Estimates for ideal, clean interfaces

{"formula": "Ba₄Sb₂O(001) on a MgSe(100) substrate", "xc": "ML-r2SCAN+rVV10", "work of separation [J/m^2]": 0.54}